Values estimated by a neural network for materials that may not exist (not first-principles results):

Crystal; Theory; Remark; Energy of formation ΔEf [eV/atom]
strontium magnesium oxide glass (Mg/(Sr+Mg) = 0.19); ML-r2SCAN+rVV10; a learned potential made the glass; -2.87
Co–N glass (63 at.% Co and 37 at.% N, 2.067 g/cm3); ML-r2SCAN+rVV10; a learned potential made the glass; 0.30
Ta0.58Zn0.42Ox glass; ML-r2SCAN+rVV10; a learned potential made the glass; -2.62
In0.4Sn0.35Si0.25Ox glass; ML-r2SCAN+rVV10; a learned potential made the glass; -2.07
Sn–Sb–Te–Se glass (14 at.% Sn, 11 at.% Sb, 64 at.% Te and 11 at.% Se); ML-r2SCAN+rVV10; a learned potential made the glass; -0.02
amorphous Zr47Mo29Hf24 oxide; ML-r2SCAN+rVV10; a learned potential made the glass; -3.21
amorphous La79Zr12Hf9 oxide; ML-r2SCAN+rVV10; a learned potential made the glass; -3.71
amorphous Si45B35Ge20 oxide; ML-r2SCAN+rVV10; a learned potential made the glass; -2.56
In0.52Ge0.28Sn0.2Ox glass; ML-r2SCAN+rVV10; a learned potential made the glass; -1.77
amorphous Sb67Al20Ga10Zn3 oxide; ML-r2SCAN+rVV10; a learned potential made the glass; -1.81
amorphous Ca68Al22Te10 oxide; ML-r2SCAN+rVV10; a learned potential made the glass; -3.01
Ga–Ge–Te glass (43 at.% Ga, 31 at.% Ge and 26 at.% Te); ML-r2SCAN+rVV10; a learned potential made the glass; -0.04
Hf0.42Zr0.27Sr0.19Ge0.12Ox glass; ML-r2SCAN+rVV10; a learned potential made the glass; -3.43
amorphous Nb85La15 oxide; ML-r2SCAN+rVV10; a learned potential made the glass; -3.00
Co–Cu glass (74 at.% Co and 26 at.% Cu, 1.775 g/cm3); ML-r2SCAN+rVV10; a learned potential made the glass; 0.26
Sn0.55Zn0.33Ga0.12Ox glass; ML-r2SCAN+rVV10; a learned potential made the glass; -1.73
SiNaMgOx glass (Si:Na:Mg = 77:14:9); ML-r2SCAN+rVV10; a learned potential made the glass; -2.92
amorphous As13Sn6S81; ML-r2SCAN+rVV10; a learned potential made the glass; -0.02
Ga0.44Sn0.32Zn0.24Ox glass; ML-r2SCAN+rVV10; a learned potential made the glass; -1.82
Hf0.57Mg0.28Zr0.15Ox glass; ML-r2SCAN+rVV10; a learned potential made the glass; -3.56
amorphous Al57Ge24Zr19 oxide; ML-r2SCAN+rVV10; a learned potential made the glass; -2.91
hafnium aluminum zirconium oxynitride glass (Hf0.8Al0.15Zr0.05O1.353N0.382); ML-r2SCAN+rVV10; a learned potential made the glass; -3.19
Co–Hf–Ti–B glass (84 at.% Co, 5 at.% Hf, 4 at.% Ti and 7 at.% B); ML-r²SCAN; a learned potential made the glass; 0.02
amorphous La59Sb41 oxynitride with 12% N; ML-r2SCAN+rVV10; a learned potential made the glass; -2.69